Surrogate-model predictions for real and hypothetical materials (not calculations)

Li2Ga2Si3GeO12 (I-4m2, no. 119) by ML-r2SCAN shifted to the HSE06 gap -> onset of direct absorption at 1 per μm 6.45 eV
Gd3SbO7 (Cmcm, no. 63) by ML-HSE06 -> birefringence 0.015
Ge0.875Sn0.125/Si0.46875Ge0.53125 on Ge(001) by ML-HSE06 with spin–orbit coupling -> estimated second layer's gap 0.67 eV
Ba5Hf3Cu6Si2Ag4Se20 (C2/m), at 300 K by ML-r2SCAN+rVV10 -> lattice thermal conductivity in 100 nm grains 0.49 W/(m K)
GaNi7 (Fm-3m, no. 225) by ML-r2SCAN -> Poisson ratio 0.302
Tl3I4 (I4_1/amd, no. 141) by ML-r2SCAN+rVV10 -> absorption of a small sphere in water (400 to 700 nm) 3.46 μm²/μm³
Rb2Ba(SeO4)2 (R-3m) by ML-r2SCAN -> cohesive energy 4.11 eV/atom
FeCoAl3 (P3m1) by ML-r2SCAN -> permittivity at 633 nm (ε1) 1.7